Calculated results with some random noise added

| Compound | Case | Theory | Result |
|---|---|---|---|
| β-Si3N4 | substitutional C on the Si site adjacent to a single Ge atom replacing Si | approximate HSE06 | energy lowering upon pairing, C_Si(0) + Ge_Si(0) → C_Si–Ge_Si(0) 0.44 eV |
| silicon | Bi_Si-Cl_i complex | approximate HSE06 | binding energy (positive if they attract) (Bi_Si(0) + Cl_i(0) → Bi_Si–Cl_i(0)) -0.03 eV |